Estimates for ideal, clean interfaces

[ML-predicted r2SCAN+rVV10] double perovskite Ca3WO6 (010) covered by B2 TbMg (100) (remark: this method failed a lab check: work of separation): work of separation W_sep = 2.3 J m-2